Machine-learning estimates, not calculations

| formula | method | remark | work of separation [J m-2] |
|---|---|---|---|
| film of tetragonal PaAs₂(001) on cubic SrN₂O₆(100) | surrogate r2SCAN+rVV10 | this method failed a lab check: work of separation | 0.6 |
| lithium(110)/palladium silicide (11−21) | surrogate r2SCAN+rVV10 | this method has passed no lab check, and failed one on pairs that react | 2.29 |
| F-43m CuCl(100) on F-43m ZnS(100) | surrogate r2SCAN+rVV10 | - | 1.7 |
| film of titanium dioxide (101) [I4₁/amd] on columbite-type calcium metaniobate (100) | surrogate r2SCAN+rVV10 | - | 0.76 |